Machine-learning estimates, not calculations

compound & method & work of separation [J/m²] \\
\hline
Pt$_2$Ge$_3$(100)/PtSn(10$\bar{1}$1) stack & ML-estimated r²SCAN+rVV10 & 2.68 \\